{"compound": "SiSn6Ge2Se12", "space_group": "Pbcn", "system": "vacant Sn site", "method": "ML-HSE06", "remark": "further charges may be stable", "transition level above valence band (+1/0) [eV]": 0.1}
{"compound": "ordered Hf0.875Zr0.125O2", "space_group": "P-1", "system": "Fe on the Hf site", "method": "ML-r2SCAN with HSE06 band edges", "remark": "further charges may be stable", "transition level above valence band (+1/0) [eV]": 0.9}